Within ML-r2SCAN+rVV10, CsIn2Br3 (space group Pmc21) is found to have a predicted band gap of 1.85 eV.
Within ML-r2SCAN+U, NaNi2AtO6 (space group R3, no. 146) is found to have a mean electron effective mass of 0.59 m_e.
Within ML-r2SCAN meta-GGA, the (20-1) surface of La2InSe4 (space group C2/m) is found to have an ionization energy of 5.25 eV.
Within ML-r2SCAN+rVV10 with HSE06 band edges, the cubic ZrO2(110)/trigonal La2O3(0001) interface is found to have a valence offset (film less substrate) of -0.10 eV.
Within ML-HSE06 + SOC, In0.4375Ga0.5625P0.4375Sb0.5625/InP on In0.75Al0.25As(001) (remark: this method failed a lab check) is found to have a hole barrier from the first layer into the second of 0.69 eV.
Within ML-r2SCAN meta-GGA, Sr2Ni7 (space group R-3m, no. 166) is found to have a plasma frequency of 2.70 eV.
amorphous Al49Hf42Sr9 oxide was studied in ML-r2SCAN meta-GGA (remark: a learned potential made the glass), where its static dielectric constant equals 13.3.
The (0 0 1) surface plane of TiNiSi2 (space group P21, no. 4) was studied in ML-r2SCAN meta-GGA, where its adsorption energy of H by r2SCAN equals -0.21 eV.
Within ML-r2SCAN meta-GGA, MnZn6Ga2 (space group C2/m, no. 12) is found to have a predicted band gap of 0.00 eV.
ZrSc2Zn4N7 (space group P63mc, no. 186) was studied in ML-r2SCAN meta-GGA, where its phonon-limited resistivity at 300 K equals 64 μΩ cm.
Within ML-r2SCAN meta-GGA, Hf-Zr-Lu-O glass (cation ratio Hf:Zr:Lu = 77:18:5) (remark: a learned potential made the glass) is found to have a static dielectric constant of 19.9.
Within ML-r2SCAN meta-GGA, a dilute Ge dopant in omega-titanium is found to have a heat of solution from its element of -1.34 eV.